Approximate values from a learned model for possibly hypothetical materials (not simulated directly).

When the (103) surface of Zr2Mg2Ag in I4/mmm is calculated with ML-r2SCAN, the work function is 3.84 eV. When trigonal HfTiV₄FeSiGe₄ in P3m1 is calculated with ML-r2SCAN, the energy of formation is -0.53 eV/atom.